Predictions of a model fitted to DFT for possibly hypothetical materials (not calculations)

With ML-r²SCAN+rVV10, we obtain for K4Rb6Cu5Sn5Te20 (Cc) an E_coh of 3.06 eV/atom. Calculations on YMg3MnAg (Pmma) with ML-DFT-r2SCAN yield an energy of the lowest-lying plasmon of 11.2 eV. With ML-DFT-r2SCAN, we obtain for Hf3IrMo3 (Cmcm) a reflectance at 633 nm of 58.7 %. With ML-DFT-r2SCAN, we obtain for Mn5B2 (Cmmm) an abs((N_↑ − N_↓)/(N_↑ + N_↓)) at EF of 1.1 %. With ML-DFT-r2SCAN, we obtain for Rh4IrO8 (C2/m) a maximum spin moment within an atomic sphere of 0.34 Bohr magnetons. With ML-DFT-r2SCAN, we obtain for HoSb2O4Cl (P4/mmm) an E_CB2 − E_CB1 of 2.35 eV. Calculations on Cd2SiCr2Te6F8 (C2/m) with ML-DFT-HSE06 yield an estimated lowest direct bandgap of 1.41 eV. With ML-DFT-r2SCAN, we obtain for copper manganese tin sulfide (Cu2MnSnS4) (P4/nmm) a 66 component of the elastic stiffness tensor in Voigt notation of 31.0 GPa.